Machine-learning estimates, not calculations

α-Al2O3 (R-3c), first-neighbour pair formed by Zn occupying one Al site and a single B atom replacing Al
functional: ML-estimated HSE06
remark: shallow levels aren't counted
location of ε(-1/-3) above the valence band edge: 7.67 eV

bixbyite In2O3, O_i defect immediately neighbouring C on the O sublattice
functional: surrogate HSE06
binding energy (positive if they attract) (C_O(+2) + O_i(0) → C_O–O_i(+2)): 3.83 eV